Estimated by a model fitted to DFT

With ML-estimated r2SCAN+rVV10, we obtain for the YAlO3(001) (orthorhombic perovskite structure)–Ni(111) interface (remark: this method failed a lab check: a work of adhesion's change between two substrates) a reversible work per unit area to separate the interface into two free surfaces of 1.6 J/m². Calculations on a film of tetragonal TaAs(001) on tetragonal Ba3SiO5(001) with ML-estimated r2SCAN+rVV10 (remark: this method failed a lab check: work of separation) yield a work per unit area to separate the interface into two free surfaces of 1.2 J/m². Calculations on a film of orthorhombic Cu2GeTe3(101) on β-PbF2(111) with ML-estimated r2SCAN+rVV10 (remark: this method failed a lab check: work of separation) yield a work per unit area to separate the interface into two free surfaces of 0.5 J/m². With ML-estimated r2SCAN+rVV10, we obtain for Zn(0001) on Ti-ended Ti3SiC2(0001) (312 MAX structure) (remark: this method has passed no lab check, and failed one on pairs that react) a reversible work per unit area to separate the interface into two free surfaces of 3.4 J/m². Calculations on a film of cubic HoTl(111) on fcc Pb(111) with ML-estimated r2SCAN+rVV10 yield a work per unit area to separate the interface into two free surfaces of 1.4 J/m². Calculations on a film of hexagonal Ti3Se4(11-20) on orthorhombic PtGe(001) with ML-estimated r2SCAN+rVV10 yield a work per unit area to separate the interface into two free surfaces of 0.9 J/m². Calculations on a film of rhombohedral Ni3Se2(10-11) on cubic InSb(100) with ML-estimated r2SCAN+rVV10 (remark: this method failed a lab check: work of separation) yield a work per unit area to separate the interface into two free surfaces of 0.7 J/m². With ML-estimated r2SCAN+rVV10, we obtain for a film of hexagonal Cd(0001) on tetragonal NbP(001) a work per unit area to separate the interface into two free surfaces of 2.6 J/m². With ML-estimated r2SCAN+rVV10, we obtain for I-42m Cu2CdSiTe4(110) on R-3m RbErS2(10-14) a work per unit area to separate the interface into two free surfaces of 0.5 J/m². Calculations on a film of delafossite PtCoO2(0001) on rhombohedral NaLuS2(0001) with ML-estimated r2SCAN+rVV10 (remark: this method failed a lab check: work of separation) yield a work per unit area to separate the interface into two free surfaces of 1.2 J/m². With ML-estimated r2SCAN+rVV10, we obtain for a film of cubic HoTe(100) on rock-salt TbTe(100) a work per unit area to separate the interface into two free surfaces of 1.1 J/m². With ML-estimated r2SCAN+rVV10, we obtain for a film of fcc Al(100) on tetragonal XeF2(101) (remark: this method failed a lab check: work of separation) a work per unit area to separate the interface into two free surfaces of 3.4 J/m².